None of the values below was calculated or measured; each is a machine-learned estimate of what the named method would yield. Some random noise has been added.

Density functional theory with surrogate r²SCAN puts the work of separation (relaxed, with the impurity staying on whichever surface gives the lower energy) for an overlayer of Cu(111) on orthorhombic perovskite-structured NaTaO3(010) with C at an areal density of 5.6 nm^-2 at the buried interface (remark: not checked against measurements) at 0.3 J/m2.
Here the interfacial work of separation for the Ru(0001)/rock salt-structured ZrC(110) junction incorporating F at 6.4 atoms per nm² (remark: not checked against measurements) is given by surrogate r²SCAN as about 1.0 J/m2.
Surrogate r²SCAN work of separation after relaxation for the Ba(110)/N-terminated antiperovskite-structured Ti3AlN(001) junction incorporating an amount of H equivalent to 1.12 ML (remark: not checked against measurements): 1.10 J/m2.
Note on W(110) in contact with molybdenum disilicide-structured MoSi2(101) across an interface containing 6.2e14 B atoms per square centimetre (remark: not checked against measurements): work of separation (relaxed, with the impurity staying on whichever surface gives the lower energy) with surrogate r²SCAN is 3.65 J/m2.
Checked the surrogate r²SCAN interfacial work of separation for Bi(0001) deposited over 8.1 H atoms per square nanometre on Sc-terminated aluminium diboride-structured ScB2(0001) (remark: not checked against measurements) and got 0.54 J/m2.
Here the relaxed work of separation for a layer of Cu(111) on a substrate of X1 oxyorthosilicate-structured La2SiO5(100) with Mn impurities at 4.8e14 cm⁻² sandwiched between them (remark: not checked against measurements) is given by surrogate r²SCAN as 1.32 J/m2.
If you need the relaxed separation work for a layer of Au(001) on a substrate of rock salt-structured NaF(001) with 5.7 atoms of H per square nanometre sandwiched between them (remark: this method failed a lab check: a work of adhesion's change between two substrates), surrogate r²SCAN+rVV10 gives 0.32 J/m2.
The surrogate r²SCAN relaxed separation work for Pt3Sn(111) on O-terminated delafossite-structured PdCoO2(0001) with an amount of B equivalent to 0.92 ML where the two meet (remark: not checked against measurements) is 2.6 J/m2.
For a layer of CuAu(101) on a substrate of monoclinic tungsten trioxide-structured WO3(001) with 7.4e14 atoms/cm² of B sandwiched between them (remark: this method failed a lab check: a work of adhesion's change between two substrates), we find the surrogate r²SCAN+rVV10 work of separation after relaxation to be about 1.2 J/m2.
Note on the Pt(111)/fluorite-structured SrF2(110) boundary decorated with 1.1e15 atoms/cm² of Cr (remark: not checked against measurements): relaxed work of separation with surrogate r²SCAN is about 1.0 J/m2.
For the relaxed interfacial work of separation of the interface between Co(0001) and TaN(110) (rock salt type) containing 12.9 atoms/nm² of H (remark: this method has passed no lab check, and failed one on pairs that react), surrogate r²SCAN+rVV10 yields 2.44 J/m2.
